# ML estimates (not simulated directly)

When Rb2CsBiBr6 in P21/c is calculated with ML-r²SCAN+rVV10, the electron effective mass is 1.50 mₑ.
When the radium nickel hydride RaNiH6 in #166 is calculated with ML-r²SCAN, the electron effective mass is 0.60 mₑ.
We ran ML-r²SCAN+rVV10 on CaMgGeBr6 in #102 and found that its electron effective mass is 0.96 mₑ.
When FrP2BrO8 in C2/m is calculated with ML-r²SCAN, the electron effective mass is 1.36 mₑ.
When the zinc beryllium selenide ZnBeSe2 in #10 is calculated with ML-r²SCAN+rVV10, the electron effective mass is 0.33 mₑ.
We ran ML-r²SCAN on the platinum scandium zirconium oxide PtSc2ZrO6 in #8 and found that its electron effective mass is 1.24 mₑ.
We ran ML-r²SCAN+U on SrSbO4 in Pbcn and found that its electron effective mass is 2.16 mₑ.
When Rb2Mg2(SO4)3 in P213 is calculated with ML-r²SCAN, the electron effective mass is 0.51 mₑ.